ML-r²SCAN predicts that Sc3Co5B2 (space group P4/mbm) has an elastic shear modulus of 98 GPa.
ML-HSE06 + spin-orbit coupling predicts that the junction between CdTe0.375S0.625 and Cd0.5625Zn0.4375Se, pseudomorphic on ZnTe(001) (remark: this method failed a lab check) has a valence band offset (first layer relative to the second layer) of 0.24 eV.
ML-r²SCAN predicts that AlV deposited on amorphous HfSiO4 (remark: a learned potential made the glass; this method failed a lab check) has a gate electrode EWF of 3.98 eV.
ML-r²SCAN predicts that Si in hcp Co at 650 K has a grain boundary segregation free energy of -0.26 eV.